Machine-learning estimates, not calculations

Task: estimate the ML-predicted r2SCAN result for interstitially diffusing Mo in charge state +2 in GaSb (F-43m) (zinc-blende).
Answer: migration barrier 0.96 eV

Task: estimate the ML-estimated HSE06 result for migration of interstitial fluorine in Si2N2O (Cmc21) (orthorhombic, charge +1).
Answer: energy barrier for diffusion (excluding formation) 1.82 eV

Q: What does estimated HSE06 give for the nearest-neighbour configuration of the Cu interstitial and an interstitial H atom in alpha-quartz SiO2 (P3221) (remark: shallow levels aren't counted)?
A: The +3/+2 charge-state transition energy above the VBM is 0.67 eV.

Q: What does ML-estimated r2SCAN give for Sr(C) diffusing via V(C) with charge +2 in C (diamond-cubic)?
A: The migration enthalpy is 7.45 eV.

Task: estimate the ML-predicted HSE06 result for Ga on In's site next to interstitial Cl in c-In2O3.
Answer: neutral complex dissociation energy 0.38 eV

Task: estimate the ML-estimated HSE06 result for substitutional Al on the Hf sublattice next to Sr in place of one Hf atom in monoclinic HfO2 (remark: shallow levels aren't counted).
Answer: 0/-1 level, VBM-referenced 0.8 eV

Q: What does ML-r2SCAN give for As in interstitial configuration in the 0 charge state in SiC (F-43m) (3C)?
A: The migration enthalpy is 1.64 eV.

Task: estimate the surrogate HSE06 result for substitutional Ti on the Hf site as a nearest neighbour of the F interstitial in Hf0.5Zr0.5O2 in hafnia's polar orthorhombic form, with Hf and Zr in alternate (001) planes (remark: shallow levels aren't counted).
Answer: -1/-2 level, VBM-referenced 3.86 eV

Task: estimate the ML-estimated HSE06 result for Ga on P's site next to Sn on In's site in zinc-blende InP (remark: shallow levels aren't counted).
Answer: thermodynamic charge transition level (0/-1) from the valence band 0.81 eV

Q: What does ML-HSE06 give for K substituting for Ga paired with an extra, interstitial O atom in beta-Ga2O3 (remark: shallow levels aren't counted)?
A: The energy of the -1/-2 transition above the valence band top is 2.4 eV.

Task: estimate the ML-estimated HSE06 result for tantalum in place of one beryllium atom beside phosphorus on the oxygen site in wurtzite BeO (remark: shallow levels aren't counted).
Answer: ε(+5/+4) referenced to the valence band edge 0.42 eV

Task: estimate the ML-HSE06 result for a Li atom at an interstitial site beside Pd on the Si site in diamond cubic Si.
Answer: binding energy (positive if they attract) (Fermi level at mid-gap) 0.4 eV